Ba3AsN in Pm-3m, (310) surface
functional: ML-r2SCAN
ionisation energy: 1.97 eV

CsAuTe2Se in C2/c, (010) surface
functional: ML-r²SCAN+rVV10
ionisation energy: 4.28 eV

BaIn4Te7(010) surface in Pmn2_1, no. 31
functional: ML-r²SCAN+rVV10
ionisation energy: 5.23 eV

Re2PO4I2(001) surface in P-1, no. 2
functional: ML-r²SCAN+rVV10
ionisation energy: 5.76 eV